| Crystal | Theory | Electron barrier [eV] |
|---|---|---|
| CaO(001)/CoAl(110) interface | ML-r²SCAN+rVV10 with HSE06 band edges | 2.87 |
| LaScO3(001)/Cr(110) interface | ML-r²SCAN+rVV10 with HSE06 band edges | 1.44 |
| baddeleyite-type ZrO2(001)/Cd(0001) interface | ML-r²SCAN+rVV10 with HSE06 band edges | 0.91 |
| Ti-ended CaTiO3(010)/Pb(001) interface | ML-r²SCAN+rVV10 with HSE06 band edges | 0.40 |
| β-gallia-type Ga2O3(100)/Os(0001) interface | ML-r²SCAN+rVV10 with HSE06 band edges | 0.62 |
| CoAl(110) on Si2N2O(110) (sinoite structure) | ML-r²SCAN+rVV10 with HSE06 band edges | 4.08 |
| Pb(111) on La2SiO5(100) (X1 oxyorthosilicate structure) | ML-r²SCAN+rVV10 with HSE06 band edges | 2.72 |
| MgF2(101)/Ru(0001) interface | ML-r²SCAN+rVV10 with HSE06 band edges | 3.40 |